# Approximate values from a learned model for possibly hypothetical materials (not simulated directly)

With ML-r2SCAN+rVV10 with HSE06 band edges, we obtain for a BaF2(111)/ScPtSb(100) junction a valence band offset of BaF2 with respect to ScPtSb of -6.5 eV. With ML-r2SCAN meta-GGA, we obtain for Y2RhGa3 (space group Cm) a modulus of rigidity (G) of 42 GPa. With ML-r2SCAN meta-GGA, we obtain for LaCo2Ir3 (space group P4/mmm, #123) a formation energy of -0.2 eV/atom. Calculations on ZrNbCo2Ge4 (space group P4mm, #99) with ML-r2SCAN meta-GGA yield a predicted VBM–CBM gap of 0.0 eV.